Machine-learning estimates, not calculations

According to estimated r2SCAN+rVV10, Pnma Co2Si(001) on Pnma BaCl2(100) (remark: this method failed a lab check: work of separation) has an ideal work of separation of 0.72 J m-2.
At the estimated r2SCAN+rVV10 level, Ta-terminated TaN(0001) (ε-TaN structure) covered by La(111) (remark: this method has passed no lab check, and failed one on pairs that react) shows an ideal work of separation of 3.53 J m-2.
At the estimated r2SCAN+rVV10 level, the TiIr3(110) [Pm-3m]/RuS2(100) [Pa-3] interface (remark: this method failed a lab check: work of separation) shows an ideal work of separation of 2.71 J m-2.
According to estimated r2SCAN+rVV10, Pm-3m YMg(110) on P42/nmc Nb4O5(100) has an ideal work of separation of 2.88 J m-2.
According to estimated r2SCAN+rVV10, R-3m PtCoO2(0001) on Pm-3m Sr3BiN(110) (remark: this method failed a lab check: work of separation) has an ideal work of separation of 2.94 J m-2.
At the estimated r2SCAN+rVV10 level, the RbLuSe2(10-14) [R-3m]/ZrO2(111) [Fm-3m] interface shows an ideal work of separation of 0.71 J m-2.
According to estimated r2SCAN+rVV10, Fm-3m Pd(111) on Pnnm In4Se3(010) (remark: this method failed a lab check: work of separation) has an ideal work of separation of 1.61 J m-2.
According to estimated r2SCAN+rVV10, the PtCoO2(0001) [R-3m]/HfW2(100) [Fd-3m] interface has an ideal work of separation of 6.8 J m-2.
According to estimated r2SCAN+rVV10, the LaMg3(100) [Fm-3m]/Ru7B3(0001) [P63mc] interface has an ideal work of separation of 3.69 J m-2.
According to estimated r2SCAN+rVV10, the Rh(100) [Fm-3m]/Sr4P2O(101) [I4/mmm] interface (remark: this method failed a lab check: work of separation) has an ideal work of separation of 2.5 J m-2.
According to estimated r2SCAN+rVV10, the NiWO4(120) [P2/c]/NaMgF3(010) [Pnma] interface has an ideal work of separation of 1.17 J m-2.
At the estimated r2SCAN+rVV10 level, P63/mmc Ho(0001) on Pm-3m Sc3InN(111) shows an ideal work of separation of 2.78 J m-2.
According to estimated r2SCAN+rVV10, the Mg(10-11) [P63/mmc]/RbO(001) [Immm] interface (remark: this method failed a lab check: work of separation) has an ideal work of separation of 0.23 J m-2.
According to estimated r2SCAN+rVV10, R-3m NaScO2(10-11) on P4mm PbTiO3(100) has an ideal work of separation of 1.32 J m-2.
According to estimated r2SCAN+rVV10, the Ti(10-10) [P63/mmc]/CaF2(110) [Fm-3m] interface (remark: this method failed a lab check: work of separation) has an ideal work of separation of 1.18 J m-2.
At the estimated r2SCAN+rVV10 level, the Ti2AlN(10-10) [P63/mmc]/MoP2(021) [Cmc21] interface shows an ideal work of separation of 1.88 J m-2.